{"formula": "amorphous As0.33Te0.56S0.11", "xc": "ML-r²SCAN+D3", "remark": "a learned potential made the glass", "ΔE_form [eV atom⁻¹]": 0.09}
{"formula": "amorphous GeSrOxNy (Ge:Sr = 68:32, O:N = 91:9)", "xc": "ML-r2SCAN meta-GGA", "remark": "a learned potential made the glass", "ΔE_form [eV atom⁻¹]": -2.27}
{"formula": "amorphous Ga0.18Se0.82", "xc": "ML-r²SCAN+D3", "remark": "a learned potential made the glass", "ΔE_form [eV atom⁻¹]": -0.18}
{"formula": "amorphous Sb27Ge9S64", "xc": "ML-r²SCAN+D3", "remark": "a learned potential made the glass", "ΔE_form [eV atom⁻¹]": -0.22}
{"formula": "amorphous Si0.2Sb0.06S0.74", "xc": "ML-r²SCAN+D3", "remark": "a learned potential made the glass", "ΔE_form [eV atom⁻¹]": -0.38}
{"formula": "amorphous As45Ta25Y19Sc11 oxide", "xc": "ML-r2SCAN meta-GGA", "remark": "a learned potential made the glass", "ΔE_form [eV atom⁻¹]": -2.71}
{"formula": "amorphous Si0.82Sr0.18O1.82", "xc": "ML-r2SCAN meta-GGA", "remark": "a learned potential made the glass", "ΔE_form [eV atom⁻¹]": -2.99}
{"formula": "amorphous Al0.71Si0.16Sr0.13O1.515", "xc": "ML-r2SCAN meta-GGA", "remark": "a learned potential made the glass", "ΔE_form [eV atom⁻¹]": -3.14}